Task: estimate the ML-r²SCAN result for BaCa4CO7 (Pm-3m, No. 221).
Answer: directionally averaged lattice thermal conductivity κl at room temperature for a monoisotopic composition (Peierls–Boltzmann equation, r2SCAN) 2.95 W/(m·K)

Task: estimate the ML-r2SCAN on a learned potential's paths result for O vacancy migration in C2H5N3OS (P21/c, No. 14) (ion charge: -2, path: the easiest).
Answer: Em 1.06 eV

Task: estimate the ML-r2SCAN+rVV10 result for Ag2Mo6Se3S3 (P-3, No. 147).
Answer: shear elastic modulus 21.0 GPa

Task: estimate the ML-r2SCAN+D3 result for amorphous As27Sb22S42Ga9 (remark: a learned potential made the glass).
Answer: ΔE_form -0.18 eV/atom

Task: estimate the ML-r²SCAN result for Ca3LaTa3N8 (R-3m).
Answer: E_f -1.38 eV/atom

Task: estimate the ML-HSE06 result for MnBiIr2W2 (P4/mmm, No. 123).
Answer: estimated VBM–CBM gap 0.00 eV

Task: estimate the ML-r²SCAN result for the (100) ZrPd4Au4 surface (I4/mmm, No. 139).
Answer: H adsorption energy (r2SCAN) -0.31 eV

Task: estimate the ML-r2SCAN with hybrid band edges result for 1L-MoS2 covered by a-Ti0.6Ga0.4O1.8 (remark: a learned potential made the glass; this method failed a lab check).
Answer: CBO (Ti0.6Ga0.4O1.8 − MoS2) 0.86 eV

Task: estimate the ML-r²SCAN result for Mg8Al4InAg7 (Amm2, No. 38).
Answer: unscreened plasma frequency 5.36 eV

Task: estimate the ML-r²SCAN result for CaNi3ZrAl (P-6m2, No. 187).
Answer: B0 110 GPa

Q: What does ML-r²SCAN give for the (10-1) KGaP2O7 surface (P21/c, No. 14)?
A: The ionization potential (IP) is 6.89 eV.

Q: What does ML-r²SCAN give for Cs2KCu44Ag6 (P-3, No. 147)?
A: The unscreened plasma frequency is 4.65 eV.